* triclinic C13H12As2O2 (#2): ML-r2SCAN+rVV10 electron effective mass 4.6 m_e
* Rb10CuAgP2N2 (R-3m): ML-r2SCAN+rVV10 hole mass 2.59 m_e